Neural-network predictions for real and hypothetical materials (not first-principles results).

1. InxGa1−xAs (x = 0.4375)–InxGa1−xAs (x = 0.3125) heterointerface, (001) orientation, at the in-plane lattice constant of GaAs: ML-HSE06+SOC (remark: this method failed a lab check) VBM of In0.4375Ga0.5625As relative to In0.3125Ga0.6875As 0.03 eV
2. ZnxCd1−xSe (x = 0.3125)–In0.125Al0.8125Ga0.0625As0.6875Sb0.3125 heterointerface, (001) orientation, at the in-plane lattice constant of InP: ML-HSE06+SOC (remark: this method failed a lab check) CBM of In0.125Al0.8125Ga0.0625As0.6875Sb0.3125 relative to Zn0.3125Cd0.6875Se 0.94 eV
3. ordered Mg2In2.5Ga0.5 (01-1) surface (P-1): ML-r2SCAN+rVV10 work function φ 3.91 eV
4. ZrMn2S4 (P4_122), neutral S-site vacancy, S-rich conditions: ML-r2SCAN ΔEf 3.28 eV
5. bilayer NiCl2O8: ML-r2SCAN+rVV10 (remark: this method failed a lab check) work of adhesion 0.186 J m-2
6. amorphous Ge69Mg31 oxynitride with 11% N: ML-r2SCAN (remark: a learned potential made the glass) per-atom formation energy -2.14 eV per atom
7. Cu2DyCeTe2O2 (P2_1/m): ML-r2SCAN (remark: without LO-TO splitting) maximum zone-center phonon frequency (no LO-TO splitting) 467 cm⁻¹
8. NdTaO4 (P4/nbm), (100) surface: ML-r2SCAN (remark: 4f levels left out) IP 6.78 eV
9. amorphous nickel-gold-phosphorus alloy (43 at.% Ni, 27 at.% Au and 30 at.% P): ML-r2SCAN (remark: a learned potential made the glass) energy of formation ΔEf -0.21 eV per atom
10. ErMoO4H (C2/m), Hf on Er's site: ML-HSE06 (remark: further charges may be stable; 4f levels left out) (-/0) charge transition level above the VBM 4.04 eV
11. chalcopyrite-type zinc tin antimonide, C on the Sb site: ML-r2SCAN with HSE06 band edges (remark: further charges may be stable) (-/0) charge transition level above the VBM 0.00 eV
12. Imm2 Cu2GeTe3(121) on Pn-3m Ag2O(110): ML-r2SCAN+rVV10 (remark: this method failed a lab check) interfacial work of separation 1.19 J m-2
13. CdSe–Hg0.1875Zn0.8125Se0.0625Te0.9375 heterointerface, (001) orientation, at the in-plane lattice constant of CdSe0.875Te0.125: ML-HSE06+SOC (remark: this method failed a lab check) CBM of Hg0.1875Zn0.8125Se0.0625Te0.9375 relative to CdSe 0.83 eV
14. SnTlLiO4 (011) surface (Imma): ML-r2SCAN surface energy σ 0.91 J m-2
15. DyMoO4Cl (C2/m), (110) surface, from the bulk band edges: ML-r2SCAN (remark: 4f levels left out) IP 8.69 eV
16. WRh3 on GaSb(110): ML-r2SCAN with HSE06 band edges (remark: this method failed a lab check) electron barrier height 0.40 eV
17. Os2Fe2Nb8Mn3O30 (P-31m): ML-r2SCAN+U formation enthalpy -2.45 eV per atom
18. KCu2S2O10H2 (C2/m): ML-r2SCAN and HSE06 static relative permittivity 6.8
19. Fm-3m NaF(100) on P3221 SiO2(10-11), fit 2: ML-r2SCAN+rVV10 with HSE06 band edges VBM of NaF relative to SiO2 0.23 eV
20. trigonal SiO2(10-10) with a rhombohedral Al4C3(0001) overlayer: ML-r2SCAN+rVV10 with HSE06 band edges VBM of Al4C3 relative to SiO2 3.55 eV
21. Sn4H8Cl10O6 (P-1): ML-r2SCAN+rVV10 valence-band hole effective mass 3.5 m0
22. SnRbH (P2_1/m), calculated at 300 K: ML-r2SCAN lattice contribution to thermal conductivity in the isotopically pure limit 1.65 W/(m K)
23. Nb3U2Ge4 (Pnma): ML-r2SCAN modulus of rigidity 78 GPa
24. Fm-3m Au(111) on Fm-3m PbSe(100): ML-r2SCAN+rVV10 with HSE06 band edges (remark: this method failed a lab check) electron barrier height -0.01 eV